Calculated results with some random noise added

Task: estimate the approximate HSE06 hybrid DFT result for a complex of a Si atom occupying a Hf lattice site and an Y atom occupying a Hf lattice site in monoclinic HfO2.
Answer: (0/-) thermodynamic transition level above the valence band edge 1.16 eV

Task: estimate the approximate HSE06 hybrid DFT result for a complex of a C atom occupying an O lattice site and an Y atom occupying a Zr lattice site in baddeleyite (ZrO2) (remark: C_O–Y_Zr(+5) may not be converged).
Answer: (5+/3+) thermodynamic transition level above the valence band edge 2.63 eV

Task: estimate the approximate HSE06 hybrid DFT result for a complex of a C atom occupying a B lattice site and a N antisite on the B site in h-BN (P63/mmc) (remark: some electrons of C_B–N_B(-2) may be the host's own).
Answer: (-/2-) thermodynamic transition level above the valence band edge 4.94 eV

Q: What does approximate HSE06 hybrid DFT give for a Si antisite on the Hf site in zircon-type HfSiO4 (remark: the host may rearrange around Si_Hf(+2))?
A: The (2+/+) thermodynamic transition level above the valence band edge is 0.24 eV.

Task: estimate the approximate HSE06 hybrid DFT result for vanadium (V, which isn't a vacancy) on Si's site next to interstitial H in 4H-SiC (P63mc).
Answer: (+/0) thermodynamic transition level above the valence band edge 1.08 eV

Task: estimate the approximate HSE06 hybrid DFT result for a complex of an Al atom occupying a Si lattice site and a P atom occupying a Si lattice site in Si2N2O (Cmc21).
Answer: (0/2-) thermodynamic transition level above the valence band edge 5.44 eV

Task: estimate the approximate HSE06 hybrid DFT result for a complex of an As atom occupying a Te lattice site and a P atom occupying a Te lattice site in zinc-blende CdTe (F-43m) (remark: a lower state of As_Te–P_Te(+1) may be missing).
Answer: (+/2-) thermodynamic transition level above the valence band edge -0.07 eV

Q: What does approximate HSE06 hybrid DFT give for Ti on Hf's site next to interstitial H in HfZrO4 (Pc) (an ordered alloy)?
A: The (2+/+) thermodynamic transition level above the valence band edge is 0.26 eV.